Estimates from a network trained on simulations for known or invented materials.

* Cu2As/InGaAs2(001) Schottky junction: ML-r²SCAN with HSE06 band edges (remark: this method failed a lab check) n-type barrier height 0.02 eV
* triclinic Th2TaCu3CN2O6(1-21) surface [P1, No. 1], from the bulk band edges: ML-r2SCAN valence band maximum below the vacuum level 4.76 eV
* silver(001)/niobium pentoxide (110) (B-type pentoxide structure): ML-r²SCAN+rVV10 with HSE06 band edges n-type barrier height 1.12 eV
* GaSb/In0.25Al0.75As0.6875Sb0.3125 on GaSb(001): ML-HSE06 with spin–orbit coupling (remark: this method failed a lab check) E_v(GaSb) - E_v(In0.25Al0.75As0.6875Sb0.3125) 0.55 eV
* rhombohedral RbPt2S3 [R-3m, No. 166], Cl on the S site: ML-r²SCAN with HSE06 band edges (remark: further charges may be stable) ε(+/0) − E_v 1.16 eV
* orthorhombic YAg5Al7(010) surface [Imm2, No. 44]: ML-PBEsol surface energy per unit area 1.16 J m⁻²
* rhombohedral Bi2ZnS4(0001) surface [R-3m, No. 166]: ML-r²SCAN+D4 surface energy per unit area 0.09 J m⁻²
* GaCr3Se5 [C2/m], (40-1) surface, from the bulk band edges: ML-r2SCAN valence band maximum below the vacuum level 5.13 eV
* Ba3Ca2Sr4 [C2/m]: ML-r2SCAN predicted band-gap energy 0.00 eV
* glassy silicon strontium aluminum oxynitride (Si0.77Sr0.18Al0.05O1.539N0.171): ML-r2SCAN (remark: a learned potential made the glass) predicted E_g (with band tails) 3.81 eV
* cubic TbNi4Au(110) surface [F-43m, No. 216]: ML-r2SCAN workfunction 3.90 eV
* hexagonal gallium monophosphide [P63mc, No. 186], Ca on the Ga site: ML-DD-RSH-CAM (remark: further charges may be stable) ε(0/-) − E_v 0.20 eV